{"compound": "amorphous silicon-boron-nitrogen-hydrogen (10 at.% Si, 52 at.% B, 31 at.% N and 7 at.% H, mass density 1.729 g cm⁻³)", "method": "ML-r2SCAN+rVV10", "remark": "a learned potential made the glass", "formation energy [eV/atom]": -0.43}
{"compound": "a-Sn₀.₄In₀.₃₅Hf₀.₂₅O₁.₈₂", "method": "ML-r2SCAN+rVV10", "remark": "a learned potential made the glass", "formation energy [eV/atom]": -2.27}
{"compound": "amorphous hafnium strontium oxynitride (Sr/(Hf+Sr) = 0.14, N/(N+O) = 0.27)", "method": "ML-r2SCAN+rVV10", "remark": "a learned potential made the glass", "formation energy [eV/atom]": -3.12}
{"compound": "a-Hf₀.₇₈Si₀.₁₆Bi₀.₀₆O₁.₉₇", "method": "ML-r2SCAN+rVV10", "remark": "a learned potential made the glass", "formation energy [eV/atom]": -3.48}
{"compound": "a-Zr₀.₅₂Al₀.₂₆Hf₀.₂₂O₁.₈₇", "method": "ML-r2SCAN+rVV10", "remark": "a learned potential made the glass", "formation energy [eV/atom]": -3.58}
{"compound": "amorphous Zn48W38Ag14 oxide", "method": "ML-r2SCAN+rVV10", "remark": "a learned potential made the glass", "formation energy [eV/atom]": -1.89}
{"compound": "a-In₀.₆₂Mg₀.₃₁Ge₀.₀₇O₁.₃₈", "method": "ML-r2SCAN+rVV10", "remark": "a learned potential made the glass", "formation energy [eV/atom]": -2.06}
{"compound": "a-Fe₀.₄₉Ge₀.₂₇B₀.₂₄", "method": "ML-r2SCAN", "remark": "a learned potential made the glass", "formation energy [eV/atom]": 0.15}
{"compound": "amorphous tungsten oxynitride (N/(N+O) = 0.12)", "method": "ML-r2SCAN+rVV10", "remark": "a learned potential made the glass", "formation energy [eV/atom]": -2.10}
{"compound": "amorphous silicon-nitrogen-hydrogen (63 at.% Si, 7 at.% N and 30 at.% H, mass density 2.088 g cm⁻³)", "method": "ML-r2SCAN+rVV10", "remark": "a learned potential made the glass", "formation energy [eV/atom]": 0.07}
{"compound": "a-C-Si-N (30 at.% Si and 29 at.% N, balance C, mass density 2.234 g cm⁻³)", "method": "ML-r2SCAN+rVV10", "remark": "a learned potential made the glass", "formation energy [eV/atom]": -0.10}
{"compound": "a-Si₀.₆₄La₀.₂Zn₀.₁₆O₁.₇₄", "method": "ML-r2SCAN+rVV10", "remark": "a learned potential made the glass", "formation energy [eV/atom]": -2.99}
{"compound": "a-Si₀.₅₇Ca₀.₂₉Al₀.₁₄O₁.₆₄", "method": "ML-r2SCAN+rVV10", "remark": "a learned potential made the glass", "formation energy [eV/atom]": -3.15}
{"compound": "amorphous Zr52Mg37K6P5 oxide", "method": "ML-r2SCAN+rVV10", "remark": "a learned potential made the glass", "formation energy [eV/atom]": -3.34}
{"compound": "a-Y₀.₆₁P₀.₃₉O₁.₈₉", "method": "ML-r2SCAN+rVV10", "remark": "a learned potential made the glass", "formation energy [eV/atom]": -3.38}
{"compound": "amorphous W51B38N3Hf8", "method": "ML-r2SCAN", "remark": "a learned potential made the glass", "formation energy [eV/atom]": -0.06}
{"compound": "amorphous Ba₀.₆₈Ge₀.₀₇Sb₀.₂₅ alloy", "method": "ML-r2SCAN+rVV10", "remark": "a learned potential made the glass", "formation energy [eV/atom]": -0.77}
{"compound": "a-La₀.₆Sn₀.₂₈Ge₀.₁₂O₁.₇", "method": "ML-r2SCAN+rVV10", "remark": "a learned potential made the glass", "formation energy [eV/atom]": -2.93}
{"compound": "amorphous silicon boron tantalum oxynitride (B/(Si+B+Ta) = 0.25, Ta/(Si+B+Ta) = 0.13, N/(N+O) = 0.5)", "method": "ML-r2SCAN+rVV10", "remark": "a learned potential made the glass", "formation energy [eV/atom]": -1.88}
{"compound": "amorphous In45Zn40Ga15 oxide", "method": "ML-r2SCAN+rVV10", "remark": "a learned potential made the glass", "formation energy [eV/atom]": -1.73}
{"compound": "amorphous Hf39Al34Zr22Ti5 oxide", "method": "ML-r2SCAN+rVV10", "remark": "a learned potential made the glass", "formation energy [eV/atom]": -3.54}
{"compound": "amorphous Si49Al26B16Ge9 oxide", "method": "ML-r2SCAN+rVV10", "remark": "a learned potential made the glass", "formation energy [eV/atom]": -2.81}
{"compound": "amorphous Ti28As5S40Te27", "method": "ML-r2SCAN+rVV10", "remark": "a learned potential made the glass", "formation energy [eV/atom]": -0.77}
{"compound": "a-Si₀.₅₅Sr₀.₂₅La₀.₂O₁.₆₅", "method": "ML-r2SCAN+rVV10", "remark": "a learned potential made the glass", "formation energy [eV/atom]": -3.28}